Estimates, from a fitted model

For each compound: ML-estimated lattice constant a [Å]; ML-estimated modulus of compression [GPa]
P4/nmm HoAg0.99Ge0.01Al2 = 6.89, 90
P42/n Fe1.029Cd0.021Mn0.01Ge0.96H6O6 = 8.23, 74
Fm-3m Ta0.3Hf0.7C0.94 = 4.388, 270
F-43m Er4CdO = 8.33, 80
P4/nmm Fe0.71Co0.29Se = 3.946, 32
I4/mmm EuNi2Sn1.6Ge0.4 = 4.410, 80
P-3m1 As2S = 4.210, 21
I4_1/a LiDyCl4 = 7.06, 37
P6/mmm Hf0.56Co0.44S2 = 4.714, 48
P-62m HfNiAl = 6.90, 150
I4/mcm LiSn4Ti = 6.252, 66
Fm-3m Fe2Se0.7S1.3 = 4.792, 59
I4/mmm GdIr2Ge2 = 4.171, 150
I4/m Rb1.44Mn3.48Ti4.52O16 = 9.85, 140
I-42m PrRu4Ga6 = 7.11, 150
R-3m Na4CdP2 = 5.008, 26
R3 ScFeCoSbO6 = 5.603, 180
P6_3 In3NiGaS7 = 7.99, 50
I4_1/amd Y0.95Bi0.05VO4 = 7.25, 130
I4_1/amd Yb4Ti2Se3O7 = 4.310, 130
Fm-3m HfTaTiNbVN5 = 3.785, 280
R-3m YOH6 = 5.991, 44
P4/mmm EuIn2ClO4 = 4.327, 100
P4/mbm HfBaEu2O5 = 6.38, 110
P4/mmm GdCo2BrO4 = 4.183, 80
I4_1/amd Lu0.51Yb0.49PO4 = 7.12, 150
P6_3mc BiCaZn = 4.543, 44
I4/m Na4IrSe4 = 9.62, 24
Fd-3m Y2Cd0.75Hg0.25S4 = 11.68, 73
P4_12_12 Sb2W2Se9 = 6.041, 27
Fm-3m Eu0.98Sr0.02O = 5.437, 110
P213 Ba0.9Ce0.1AlPd = 9.08, 49